# Surrogate-model predictions for known or invented materials

With ML-PBEsol with spin–orbit coupling, we obtain for SnZn2Hf (P4/mmm) a resistivity at 300 K of 12 μΩ cm. Calculations on Au2Ga15Sc3La22 (P4mm) with ML-DFT-r2SCAN yield a resistivity at 300 K of 185 μΩ cm. Calculations on YPtSn (P-62m) with ML-PBEsol with spin–orbit coupling yield a resistivity at 300 K of 32 μΩ cm. Calculations on BiW3Ta26 (P-31m) with ML-PBEsol with spin–orbit coupling yield a resistivity at 300 K of 69 μΩ cm.